Values estimated by a neural network for possibly hypothetical materials (not simulated directly).

Sn₂GeF₈ in C2/m, no. 12 | ML-r2SCAN | CBM effective mass: 1.06 mₑ
SrLaLuO₄ in Pca2₁, no. 29, Cd_La | ML-r²SCAN with HSE06 band edges (remark: further charges may be stable) | trap level E_t − E_v (0/-): 0.97 eV
a-SiO₂/a-HfO₂ interface with W–Yb oxide interlayer (cation ratio 75:25) | ML-r2SCAN (remark: a learned potential made the glass; this method failed a lab check; the HfO2 is largely crystalline) | threshold voltage shift: -0.144 V
La₂Si₂BTe₆S in P2₁/c, no. 14, (111) face | ML-r²SCAN+rVV10 | surface energy per unit area: 0.44 J/m²
FeCuB glass (atomic ratio Fe:Cu:B = 28:19:53) | ML-r2SCAN (remark: a learned potential made the glass) | mass per unit volume: 6.58 g/cm3
Y₂₇CoN₂ in Cmcm, no. 63, (010) face | ML-r2SCAN | energy of adsorption of OH (r²SCAN meta-GGA): -2.87 eV
AgBiTiO₄ in P-3, no. 147 | ML-r²SCAN+rVV10 | CBM effective mass: 1.20 mₑ
Nb6Fe7 in R-3m, Fe and Nb on each other's sites, charge: 0 | ML-r2SCAN | ΔE for site exchange of a nearby atom pair: 0.40 eV